Estimated by a model fitted to DFT

## Nb4N5(100) grown on Ni2In3(10-10)
ML-r2SCAN+rVV10 results
work of interfacial separation: 1.8 J/m²

## HgCdTe2(001) [zincblende (100)] grown on KBr(100)
ML-r2SCAN+rVV10 results
work of interfacial separation: 0.28 J/m²

## CuZn(110)–Mo2B(101) interface
ML-r2SCAN+rVV10 results
remark: this method has passed no lab check, and failed one on pairs that react
work of separation (WoS): 3.5 J/m²

## Mo2GaC(0001) grown on WO3(001)
ML-r2SCAN+rVV10 results
remark: this method failed a lab check: work of separation
work of interfacial separation: 1.67 J/m²

## R32 Ni3S2(10-11) on P63/mcm Sc5Ge3(0001)
ML-r2SCAN+rVV10 results
work of interfacial separation: 2.92 J/m²

## BaNiO3(10-10) grown on Pb2O3(10-2)
ML-r2SCAN+rVV10 results
work of interfacial separation: 0.66 J/m²

## MoP(10-10) grown on Nb2AlC(0001)
ML-r2SCAN+rVV10 results
work of interfacial separation: 4.71 J/m²

## Lu(0001) grown on Y2BiO2(101)
ML-r2SCAN+rVV10 results
work of interfacial separation: 2.33 J/m²

## Ti(10-10) grown on MgGeO3(110)
ML-r2SCAN+rVV10 results
remark: this method failed a lab check: work of separation
work of interfacial separation: 2.62 J/m²

## Rh2P(110) grown on NbO(100)
ML-r2SCAN+rVV10 results
work of interfacial separation: 3.6 J/m²

## V6Si5(010) grown on WC(10-11)
ML-r2SCAN+rVV10 results
work of interfacial separation: 4.64 J/m²

## LaRh2(100) grown on ZrMo2(100)
ML-r2SCAN+rVV10 results
work of interfacial separation: 5.06 J/m²

## hexagonal C(0001) grown on BaNb7O9(001)
ML-r2SCAN+rVV10 results
work of interfacial separation: 0.82 J/m²

## Al(001) on SnO2-ended BaSnO3(001) (cubic perovskite structure)
ML-r2SCAN+rVV10 results
remark: this method failed a lab check: a work of adhesion's change between two substrates
work of separation (WoS): 1.95 J/m²

## I4/m Nb21S8(110) on I4/m Ga2Te5(101)
ML-r2SCAN+rVV10 results
remark: this method failed a lab check: work of separation
work of interfacial separation: 3.01 J/m²

## Au(111) on Pd2Si(11−21) (Fe2P structure)
ML-r2SCAN+rVV10 results
remark: this method has passed no lab check, and failed one on pairs that react
work of separation (WoS): 2.26 J/m²